Values estimated by a neural network for possibly hypothetical materials.

- F₃MoNaO₂ (No. 74): ML-r²SCAN valence band DOS mass 10 m₀
- AlO₄Ta (No. 88): ML-r²SCAN valence band DOS mass 6 m₀
- Be₂K₂O₁₁Si₃Zn₂ (No. 74): ML-r²SCAN valence band DOS mass 7 m₀
- Rb₃Sb₂Sm (No. 64): ML-r2SCAN+rVV10 valence band DOS mass 2.2 m₀
- F₁₃LaRa₂Y₂ (No. 12): ML-r²SCAN valence band DOS mass 11 m₀
- GdNbO4 (P2/c): ML-r²SCAN valence band DOS mass 2.7 m₀
- Al₄KNa₃S₆ (No. 12): ML-r2SCAN+rVV10 valence band DOS mass 2.0 m₀
- BeKO₄V (No. 62): ML-r²SCAN valence band DOS mass 6 m₀
- Ga2SnTe4 (I4): ML-r2SCAN+rVV10 valence band DOS mass 1.4 m₀
- As₂Sr₅Te₂ (No. 63): ML-r2SCAN+rVV10 valence band DOS mass 1.1 m₀
- Na₂PaSe₆Sr₃ (No. 12): ML-r2SCAN+rVV10 valence band DOS mass 20 m₀
- Cu3Mg2SbO6 (R-3c): ML-r2SCAN+rVV10 valence band DOS mass 11 m₀
- HgK₆Se₄ (No. 186): ML-r2SCAN+rVV10 valence band DOS mass 5 m₀
- NaNiF3 (Pnma): ML-r2SCAN+U valence band DOS mass 12 m₀
- K₂O₆PuSc (No. 225): ML-r²SCAN valence band DOS mass 11 m₀
- BaK₂O₄Pu (No. 10): ML-r²SCAN valence band DOS mass 6 m₀
- GeSTe (No. 57): ML-r2SCAN+rVV10 valence band DOS mass 1.6 m₀
- Br₄La₃Pr₉Se₃₂Si₈ (No. 15): ML-r²SCAN valence band DOS mass 3.3 m₀
- LaP₃Zn₃ (No. 198): ML-r²SCAN valence band DOS mass 1.5 m₀
- C₁₈H₁₇FN₂O₂ (No. 4): ML-r2SCAN+rVV10 valence band DOS mass 10 m₀
- C₁₀H₈ClPSr₄ (No. 4): ML-r2SCAN+rVV10 valence band DOS mass 5 m₀
- Ag₂BaO₄Si (No. 164): ML-r²SCAN valence band DOS mass 5 m₀
- Na2ZnNiF6 (Fm-3m): ML-r2SCAN+U valence band DOS mass 7 m₀
- Cs2RbAl3F12 (R-3m): ML-r²SCAN valence band DOS mass 24 m₀